Please note that all values here are machine-learned estimates of the indicated method's results, not actual calculations or measurements. Some random noise has been added.

For a system consisting of the nearest-neighbour pair of an interstitial Cl atom and an extra F atom between lattice sites in hafnon, HfSiO4, the ML-predicted HSE06 pairing energy (isolated neutral defects minus neutral pair, positive if bound) is 1.90 eV.
For reference, the ML-predicted HSE06 neutral-state binding energy for the H_O substitutional defect and a single As atom replacing O in adjacent positions in the SrTiO3 lattice is 0.7 eV.
Evaluating the pairwise binding energy for the Na_i defect and one Br atom in place of a host O atom on neighbouring sites in Sc2O3 (remark: all defects neutral) with ML-predicted HSE06 gives -0.7 eV.
This section concerns interstitial Zr next to one H atom in an interstitial position in LaAlO3 (R-3c), whose binding energy (cost of moving the two defects far apart, all species neutral) in ML-predicted HSE06 is 1.86 eV.
Next is an adsorbed Hf atom paired with a single F atom replacing S at nearest-neighbour distance in monolayer WS2 (remark: all defects neutral), where ML-predicted HSE06 puts the binding energy at 3.7 eV.
The table lists the ML-predicted HSE06 binding energy for H substituting for N and the Fe interstitial in adjacent positions in the BN (F-43m) lattice (remark: all defects neutral) as about 5.8 eV.
The short answer is that the ML-predicted HSE06 pairing energy (isolated neutral defects minus neutral pair, positive if bound) for rhombohedral LaAlO3 with a single Bi atom replacing Al sitting right next to interstitial Pd is 1.29 eV.
Modelling the Ti interstitial in the first coordination shell of the Au-on-Ga substitution in wurtzite GaN with ML-predicted HSE06, one finds that the neutral binding energy (referenced to the two isolated neutral defects, positive if pairing is favoured) is about 5.55 eV.
For Se on the O sublattice with the Zr_i defect as its nearest neighbour in ZrO2 (P21/c), the defect-pair binding energy (all species neutral, positive for attraction) at the ML-predicted HSE06 level of theory is 0.6 eV.
Q: What is the ML-predicted HSE06 binding energy (neutral pair relative to its separate neutral parts, positive if bound) for the nearest-neighbour configuration of the Bi_Hf substitutional defect and a single Si atom replacing O in monoclinic HfO2? A: 4.7 eV.
System: Si at a site normally held by W as a nearest neighbour of interstitial Li in WS2 (P63/mmc); functional: ML-predicted HSE06; pair stabilization energy (energy saved by combining two neutral defects into a neutral complex): 1.26 eV.
Applied to a complex of a single Ag interstitial and the Sn_Si substitutional defect at nearest-neighbour separation in 3C-SiC, ML-predicted HSE06 gives the binding energy (separated minus paired, all defects neutral) as 0.6 eV.
[ML-predicted HSE06] The pairwise binding energy for substitutional W on the Mo site adjacent to one N atom in place of a host S atom in bulk 2H-MoS2 (remark: all defects neutral) is about 0.4 eV.
Modelling a complex of Nb occupying one Mo site and Si at a site normally held by Mo at nearest-neighbour separation in monolayer MoSe2 with ML-predicted HSE06, one finds that the pair stabilization energy (energy saved by combining two neutral defects into a neutral complex) is 0.6 eV.
[ML-predicted HSE06] The neutral-pair binding energy for the first-neighbour pair formed by the F-on-As substitution and one Sc atom in place of a host Ga atom in InGaAs2 is 1.7 eV.
With exchange and correlation described by ML-predicted HSE06, the complex binding energy (sum of the two neutral formation energies minus that of the neutral pair) for Fe occupying one W site paired with As occupying one W site at nearest-neighbour distance in bulk 2H-WSe2 is 0.40 eV.
Going by ML-predicted HSE06, the defect-pair binding energy (all species neutral, positive for attraction) for a pair of adjacent defects in BAs comprising a single Nb interstitial and Sc occupying one B site should be 1.87 eV.
For reference, the ML-predicted HSE06 pair binding energy (neutral charge states, negative if unbound) for a defect pair in hafnon, HfSiO4 with Te on the O sublattice next to N at a site normally held by O is 0.9 eV.
